These calculated values have been blurred a little, so none is exact

monoclinic HfO2 (P21/c), Ba on Hf's site next to Ca on Hf's site by approximate HSE06 → pairing energy (E_F = E_v + E_g/2, positive if bound) -0.18 eV
low quartz (silicon dioxide), Mg_Si-Fᵢ by approximate HSE06 (remark: Mg_Si–F_i(-3) may not be converged; Mg_Si–F_i can rearrange into a lower defect; F_i can rearrange into a lower defect) → pairing energy (Mg_Si′′ + Fᵢ′ -> (Mg_Si–Fᵢ)′′′, positive if bound) -1.56 eV